However they are worded, all statements below give machine-learned estimates of the named method's results, not calculations or measurements. Some random noise has been added.

The ML-r2SCAN meta-GGA value of the segregation energy (best interface site versus semiconductor bulk, negative values favour pile-up) for the OsO₂/SiGe (100) heterointerface hosting the Mg-on-Si substitution (remark: an idealized interface) is -3.1 eV.
The best-site segregation energy (interface minus semiconductor interior) obtained with ML-r2SCAN meta-GGA for an interstitial vanadium atom at the boundary between Si (100) and a film of NbN (remark: an idealized interface) is about -2.58 eV.
For interstitial Ni at the junction of Os (hcp) and Si (110) (remark: an idealized interface), the interfacial segregation energy (energy at the preferred interface site, taking the semiconductor interior as zero) expected from ML-r2SCAN meta-GGA is -1.5 eV.
The segregation energy (best interface site versus semiconductor bulk, negative values favour pile-up) for C at an interstitial site at the interface that Ge (100) forms with a-Al₀.₈Y₀.₂O₁.₅ (remark: an idealized interface; a learned potential made the glass), according to ML-r2SCAN meta-GGA, is about -0.9 eV.
The value we adopt for the ML-r2SCAN meta-GGA interfacial dopant segregation energy of the H interstitial in the interfacial region of Mo₃Ge (A15)/SiGe (110) (remark: an idealized interface) is -1.4 eV.
The ML-r2SCAN meta-GGA prediction for the dopant segregation energy (positive if the dopant prefers the semiconductor interior to every interface site) of substitutional Al on the Si site in the interfacial region of WGe₂/Si (100) (remark: an idealized interface) is about -0.8 eV.
With exchange and correlation described by ML-r2SCAN meta-GGA, the segregation energy for the Pt₃Sn (relaxed from COD 1523555)/Ge (110) heterointerface hosting one Pt atom in an interstitial position (remark: an idealized interface) is about -2.73 eV.
ML-r2SCAN meta-GGA puts the segregation energy (energy change on moving the dopant from inside the semiconductor to its most stable interface site) for Sn substituting for Si sitting between the Re (hcp) film and the Si (100) surface (remark: an idealized interface) at -0.5 eV.
The predicted energy of segregation (dopant at the optimal interface site minus dopant in the semiconductor) for substitutional N at the boundary between Ge (110) and a film of Ti (hcp) (remark: an idealized interface), using ML-r2SCAN meta-GGA, is -3.8 eV.
The best-site segregation energy (interface minus semiconductor interior) that ML-r2SCAN meta-GGA assigns to the Sc_i defect at the PdGa/Si (100) interface (remark: an idealized interface) is -2.7 eV.
System: substitutional S on the Si site in the interfacial region of ZrSi/Si (110) (remark: an idealized interface); functional: ML-r2SCAN meta-GGA; segregation energy (energy change on moving the dopant from inside the semiconductor to its most stable interface site): about -2.5 eV.
For the B_Si substitutional defect in the interfacial region of HfSn/Si (100) (remark: an idealized interface), we find the ML-r2SCAN meta-GGA segregation energy to be about -1.0 eV.
The predicted best-site segregation energy for substitutional Zn on the Si site at the junction of YGe and Si (111) (remark: an idealized interface), using ML-r2SCAN meta-GGA, is -1.8 eV.
According to ML-r2SCAN meta-GGA, the segregation energy (dopant energy at the best interface site minus that inside the semiconductor) for an extra Fe atom between lattice sites at the interface of ZrSi on Ge (111) (remark: an idealized interface) equals -2.8 eV.
Applied to an extra Ti atom between lattice sites placed at the LaSi₂-on-SiGe (110) interface (remark: an idealized interface), ML-r2SCAN meta-GGA gives the segregation energy as about -1.5 eV.
Question: For Te at a site normally held by Si at the plane of contact between Cd and Si (111) (remark: an idealized interface), what is the segregation energy (best interface site versus semiconductor bulk, negative values favour pile-up) in ML-r2SCAN meta-GGA? Answer: -2.0 eV.
For the Se-on-Si substitution at the junction of K and SiGe (110) (remark: an idealized interface), the dopant segregation energy (positive if the dopant prefers the semiconductor interior to every interface site) expected from ML-r2SCAN meta-GGA is -2.9 eV.
